Mo₂B (211)/orthorhombic SrZrO₃ (010) junction by ML-r2SCAN+rVV10 (remark: this method failed a lab check) → W_sep 1.88 J/m^2
ZrSiO₄ (100)/NaF (100) junction by ML-r2SCAN+rVV10 (remark: this method failed a lab check) → W_sep 0.72 J/m^2
P4/nmm Ba2OTe(001) on P41212 MgAs4(100) by ML-r2SCAN+rVV10 (remark: this method failed a lab check) → W_sep 0.44 J/m^2
CuInSe₂ (101)/TlSe (110) junction by ML-r2SCAN+rVV10 (remark: this method failed a lab check) → W_sep 0.44 J/m^2
Th (100)/RuAl (110) junction by ML-r2SCAN+rVV10 (remark: this method failed a lab check) → W_sep 3.66 J/m^2
TaC (100)/RbCaF₃ (100) junction by ML-r2SCAN+rVV10 (remark: this method failed a lab check) → W_sep 0.77 J/m^2
Pmc21 AlGaN2(010) [wurtzite (10-10)] on P4/ncc Sr3SiO5(110) by ML-r2SCAN+rVV10 (remark: this method failed a lab check) → W_sep 1.43 J/m^2
Im-3m Na(100) on Pm-3m KHgF3(110) by ML-r2SCAN+rVV10 (remark: this method failed a lab check) → W_sep 2.19 J/m^2
orthorhombic SrZrO₃ (010)/HfSe₂ (0001) junction by ML-r2SCAN+rVV10 (remark: this method failed a lab check) → W_sep 0.48 J/m^2
Pnma MgB4(001) on P-3m1 TiS2(0001), fit 2 by ML-r2SCAN+rVV10 (remark: this method failed a lab check) → W_sep 1.35 J/m^2
Pmmn Cu3Ge(001) on Pm-3m SrTiO3(110) by ML-r2SCAN+rVV10 (remark: this method failed a lab check) → W_sep 0.88 J/m^2
Ti (0001)/YAg (110) junction by ML-r2SCAN+rVV10 (remark: this method failed a lab check) → W_sep 2.96 J/m^2
VP (10-10)/RuAs₂ (010) junction by ML-r2SCAN+rVV10 (remark: this method failed a lab check) → W_sep 1.76 J/m^2
Ga₂AsP (100) [zincblende (110)]/AlP (110) junction by ML-r2SCAN+rVV10 (remark: this method failed a lab check) → W_sep 2.21 J/m^2
Rb₂HgO₂ (001)/RbHoSe₂ (0001) junction, fit 2 by ML-r2SCAN+rVV10 (remark: this method failed a lab check) → W_sep 0.51 J/m^2
ZrRh₃ (111)/PbSe (100) junction, fit 2 by ML-r2SCAN+rVV10 (remark: this method failed a lab check) → W_sep 2.00 J/m^2
P63/mmc V2GaC(0001) on F-43m AlP(110) by ML-r2SCAN+rVV10 (remark: this method failed a lab check) → W_sep 3.20 J/m^2
SnO (001)/ScN (100) junction by ML-r2SCAN+rVV10 (remark: this method failed a lab check) → W_sep 0.40 J/m^2
NdCd (110)/CdTe (110) junction, fit 2 by ML-r2SCAN+rVV10 (remark: this method failed a lab check) → W_sep 1.32 J/m^2
NdCd (110)/PtS (101) junction by ML-r2SCAN+rVV10 (remark: this method failed a lab check) → W_sep 2.55 J/m^2
VRh₃ (111)/HfS₂ (0001) junction by ML-r2SCAN+rVV10 (remark: this method failed a lab check) → W_sep 1.59 J/m^2
Im-3m Fe(111) on Fm-3m Ag(100) by ML-r2SCAN+rVV10 (remark: this method failed a lab check) → W_sep 2.62 J/m^2
ZrB₂ (10-11)/ZnTe (110) junction by ML-r2SCAN+rVV10 (remark: this method failed a lab check) → W_sep 1.26 J/m^2
MgF₂ (110)/Cu₂CdGeSe₄ (001) junction by ML-r2SCAN+rVV10 (remark: this method failed a lab check) → W_sep 0.26 J/m^2